Cs₄HI₂F (P2/m, monoclinic) by ML-r2SCAN+rVV10 → effective mass of holes 8.6 m_e
C₈H₆ClIN₂O₃ (P1̄, triclinic) by ML-r2SCAN+rVV10 → effective mass of holes 5.9 m_e
ordered Ba₀.₂₅Sr₁.₇₅Zn₀.₇₅Hg₀.₂₅Te₃ (Pnma, orthorhombic) by ML-r2SCAN+rVV10 → effective mass of holes 0.84 m_e
Ba₂₄Mn₇GeO₄₀ (I4̄m2, tetragonal) by ML-r2SCAN+U → effective mass of holes 10.5 m_e
KNaZnAs₂O₇ (P2₁/c, monoclinic) by ML-r2SCAN meta-GGA → effective mass of holes 9.8 m_e
EuFe₂H₈ (C2/m, monoclinic) by ML-r2SCAN+U+rVV10 → effective mass of holes 14.7 m_e
ordered KZn₀.₅Mg₀.₅Br₃ (R3, rhombohedral) by ML-r2SCAN+rVV10 → effective mass of holes 2.52 m_e
MgGa₂F₂Cl₆ (C2/m, monoclinic) by ML-r2SCAN+U+rVV10 → effective mass of holes 4.1 m_e
Sr3(C2O4)(MoO3)2 (C2/m) by ML-r2SCAN+U → effective mass of holes 6.4 m_e
Li5GaS4 (P-42m) by ML-r2SCAN+rVV10 → effective mass of holes 1.11 m_e
orthorhombic NdGaO₃ by ML-r2SCAN+U → effective mass of holes 2.63 m_e
Mg3Al3In3Pb8S26 (C2) by ML-r2SCAN meta-GGA → effective mass of holes 2.86 m_e
Mg₈Mn₂ZnTeWO₁₆ (P1̄, triclinic) by ML-r2SCAN+rVV10 → effective mass of holes 9.9 m_e
Mg₃MnH₇ (P6₃/mmc, hexagonal) by ML-r2SCAN meta-GGA → effective mass of holes 7.7 m_e
NaSmTe₂ (R3̄m, rhombohedral) by ML-r2SCAN meta-GGA → effective mass of holes 0.59 m_e
Rb₂MgNiF₆ (P4/mmm, tetragonal) by ML-r2SCAN+U → effective mass of holes 13.7 m_e
K4Sr2CePuF16 (Pna21) by ML-r2SCAN meta-GGA → effective mass of holes 48 m_e
InTeAuF₂ (F4̄3m, cubic) by ML-r2SCAN+rVV10 → effective mass of holes 0.83 m_e
Zn₃TiO₅ (Pmma, orthorhombic) by ML-r2SCAN meta-GGA → effective mass of holes 1.77 m_e
GdYScSbO₇ (Imma, orthorhombic) by ML-r2SCAN meta-GGA → effective mass of holes 1.43 m_e
Fr2KGdF6 (P-1) by ML-r2SCAN meta-GGA → effective mass of holes 17.4 m_e
Na2PuTePt3O9 (P-1) by ML-r2SCAN meta-GGA → effective mass of holes 4.8 m_e
Ra₆Bi₂O₁₁ (I4̄, tetragonal) by ML-r2SCAN meta-GGA → effective mass of holes 4.9 m_e
Ca₃ScP₃ (Pnma, orthorhombic) by ML-r2SCAN+rVV10 → effective mass of holes 1.16 m_e